Estimates, from a fitted model

Columns: ML-estimated average atomic volume [Å³]; ML-estimated thermal conductivity κ [W m⁻¹ K⁻¹]; ML-estimated formation energy [eV per atom]
ClH2O2Y is 11.84 2.25 -2.33
Fe10Ge3O16 (R-3m) is 10.58 4.33 -1.68
Sr2Hg2OF6 is 15.30 0.82 -2.68
Cr4Si5Ti2 is 12.90 6.1 -0.51
Pt2P is 15.04 28.7 -0.44
SrInMn2O6 is 11.38 2.74 -2.25
Li2WSe4 is 26.1 2.32 -0.77
Sr3In0.29Co1.71O6 is 13.63 2.06 -2.39
NaV3Ba3O11 is 16.06 1.54 -2.90
CsCd0.98Yb0.02ClBr2 is 32.5 0.55 -1.65
NaZrAgS3 is 20.9 0.86 -1.31
Y(HS)3 (P6_3/m) is 15.87 2.07 -0.99
H4WC8O6 is 12.10 3.14 -0.53
GaAsSe4 is 26.7 1.63 -0.34
NbCuSe2 is 18.79 2.45 -0.74
H12C4P2O5N2F2 is 9.37 1.26 -0.92